Surrogate-model predictions

Task: estimate the ML-estimated r2SCAN meta-GGA result for the W–vacancy pair moving on the Al sublattice in corundum aluminium oxide [#167] (q = 0).
Answer: migration barrier 2.92 eV

Q: What does estimated HSE06 hybrid DFT give for F_i migration in anatase titania [#141] (q = -1)?
A: The migration barrier is 0.5 eV.

Task: estimate the estimated HSE06 hybrid DFT result for Ni migration by the interstitial mechanism in Si [Fd-3m] (diamond-cubic, charge +1).
Answer: migration barrier 0.27 eV

Task: estimate the surrogate r2SCAN meta-GGA result for Sb migration by the interstitial mechanism in SnO [P4/nmm] (tetragonal, charge +5).
Answer: migration barrier 1.61 eV

Task: estimate the ML-estimated HSE06 hybrid DFT result for Pt_i migration in wurtzite beryllia [#186] (q = 0).
Answer: migration barrier 0.99 eV

Task: estimate the ML-estimated r2SCAN meta-GGA result for the Cl–vacancy pair moving on the F sublattice in fluorite-type calcium fluoride [#225] (q = +1).
Answer: migration barrier 1.78 eV

Q: What does ML-predicted HSE06 hybrid DFT give for Hf_i migration in ordered zincblende In0.5Ga0.5As [#115] (q = 0)?
A: The migration barrier is 1.18 eV.

Task: estimate the surrogate HSE06 hybrid DFT result for the Hf–vacancy pair moving on the B sublattice in zincblende boron arsenide [#216] (q = 0).
Answer: migration barrier 4.15 eV

Q: What does estimated HSE06 hybrid DFT give for Fe_i migration in rutile stannic oxide [#136] (q = +3)?
A: The migration barrier is 0.55 eV.

Task: estimate the estimated r2SCAN meta-GGA result for the Al–vacancy pair moving on the N sublattice in TiN (titanium mononitride).
Answer: migration barrier 4.02 eV

Q: What does surrogate HSE06 hybrid DFT give for Ge_i migration in MgO (magnesia) (q = +4)?
A: The migration barrier is 2.39 eV.

Q: What does estimated r2SCAN meta-GGA give for the Mn–vacancy pair moving on the Cd sublattice in CdTe (cadmium telluride) (q = -2)?
A: The migration barrier is 1.19 eV.